Estimates, from a fitted model

ML-estimated second-order elastic constant C11 [GPa]
Ba3CaTi4O12 | 267
Zr0.8Sc0.2O1.9091 | 344
Ba3MnV2O9 | 150
SrMn0.9Nb0.1O3 | 224
MoSO3 | 48.5
Au0.94F0.06 | 191
BaLiNiH5 | 67
Ir0.9Zn0.1O2 | 381